Estimates, from a fitted model

For each compound: ML-estimated highest optical mode frequency [cm-1]; ML-estimated average volume per atom [Å³]; ML-estimated thermal conductivity κ [W/(m K)]; ML-estimated incompressibility [GPa]; ML-estimated formation enthalpy [eV atom⁻¹]
In2CuS4 = 347 21.0 1.97 69 -0.64
Sb2N = 473 21.6 5.2 47.5 0.22
LiGaH4 = 1901 11.98 3.40 10.0 -0.14
Cmcm Cs2TcNF5O2 = 1259 19.40 0.67 14.1 -2.07
Ba4Ni0.95Co0.05O6 = 571 17.06 1.33 83 -2.44
Sr1.75Ba0.25CoFeO5 = 711 13.40 3.36 115 -2.31
TiCdS3 = 387 20.3 1.16 71 -1.14
Y5As2Cl3O9 = 763 16.12 2.49 80 -3.05
Fe2W3O12 = 1004 15.66 3.64 63 -2.00
CuCaS2 = 362 19.71 2.43 62 -1.27
Ir3Pd3SeF24 = 693 14.30 1.94 22.7 -1.52
SrRu0.2Pt0.8O3 = 687 12.53 2.56 147 -1.83
MgSb2S4 = 357 24.1 1.41 28.4 -0.67
SrZr4(AsO4)6 = 1006 15.55 3.36 59 -2.42
P-1 YSbSe4 = 249 26.8 1.25 40.6 -0.96
NiO2Br2 = 679 18.04 4.00 31.0 -0.51
LiSn12 = 194 26.6 28.1 45.7 -0.10
FeAsSe3 = 313 22.7 3.13 30.9 -0.27
NaAgN2 = 1389 15.35 3.44 34.5 0.21
Na2Sr2Zr2Ge10O27 = 947 13.75 1.93 92 -2.42
Ca2SnZrO6 = 740 12.61 3.91 158 -3.13
Mg2Zn2O7 = 816 9.94 5.4 156 -1.75
TbGaSO6 = 1113 11.77 3.51 123 -2.51
Mn3Sn2Se6 = 235 23.7 1.53 38.3 -0.63